Surrogate-model predictions

estimated HSE06 gives a nearest-neighbor pair of a Li interstitial and La in place of one Al atom in α-Al2O3 a reaction energy gain for La_Al(0) + Li_i(+1) → La_Al–Li_i(+1) of 0.21 eV.

ML-HSE06 predicts that a complex of an empty O lattice site and an interstitial K atom at nearest-neighbour separation in α-quartz SiO2 has a charge-conserving binding energy for v_O(+2) + K_i(+1) → v_O–K_i(+3) of -1.18 eV.

ML-predicted HSE06 gives the B_Si-Sc_C complex in 4H-SiC a complex binding energy, B_Si(-1) + Sc_C(-1) → B_Si–Sc_C(-2) of 0.5 eV.

ML-estimated HSE06 gives substitutional Fe on the Ga site adjacent to substitutional Mo on the Ga site in beta-Ga2O3 a binding energy (positive if they attract) (Fermi level at the host's own trapped hole's level) of -0.44 eV.

estimated HSE06 gives the V_Sc defect and one Cu atom in an interstitial position side by side in bixbyite Sc2O3 a binding energy (positive if they attract) (v_Sc(-3) + Cu_i(+2) → v_Sc–Cu_i(-1)) of 3.47 eV.

ML-HSE06 gives Sn on Mo's site next to interstitial K in 2H-MoS2 a fixed-charge binding energy (q = -1) of 0.94 eV.

ML-predicted HSE06 predicts that the Zn-on-Ga substitution adjacent to a single Mo atom replacing Ga in hexagonal GaN has a binding energy (positive if they attract) (Mo_Ga(+3) + Zn_Ga(-1) → Mo_Ga–Zn_Ga(+2)) of 1.38 eV.

ML-predicted HSE06 gives substitutional C on the O sublattice next to interstitial Co in monoclinic ZrO2 a binding energy (positive if they attract) (C_O(+3) + Co_i(+1) → C_O–Co_i(+4)) of 0.16 eV.

ML-HSE06 gives Mn on Hf's site next to Sc on Hf's site in monoclinic HfO2 a binding energy (positive if they attract) (Mn_Hf(+1) + Sc_Hf(0) → Mn_Hf–Sc_Hf(+1)) of 0.56 eV.

ML-hybrid DFT (HSE06) gives P on a lattice site paired with vanadium at an interstitial site in Si a pairing energy for (P_Si–vanadium_i) (q = +1) from P_Si (q = +1) + vanadium_i (q = 0) (isolated defects minus complex) of 0.19 eV.

ML-hybrid DFT (HSE06) predicts that a complex of a gallium dopant on a sulfur site and a vanadium interstitial defect in zinc-blende ZnS (F4̄3m, #216) has a binding energy for Ga_S⁰ + vanadiumᵢ⁺ → (Ga_S-vanadiumᵢ)⁺ (positive if bound) of 1.47 eV.

estimated HSE06 predicts that a complex of Si on the Zn site and substitutional Zr on the Ga sublattice in InGaZnO4 (P2/m) (an ordered alloy) has a binding energy (positive if they attract) (Fermi level at the valence band's top) of -0.45 eV.